Machine-learning estimates, not calculations

ML-HSE06 hybrid DFT predicts that the Co-Lu pair (Coᵢ–Lu_Y) in cubic Y₂O₃ [Ia3̄, cubic] has a binding energy E_b ((Lu_Y–Coᵢ) (q = +2) from Lu_Y (q = 0) + Coᵢ (q = +2), positive = bound) of 0.09 eV. surrogate HSE06 hybrid DFT gives the Sr-Li pair (Sr_Ga–Li_Ga) in wurtzite GaN [P6₃mc, hexagonal] a binding energy E_b (neutral defects, positive = bound) of 1.83 eV.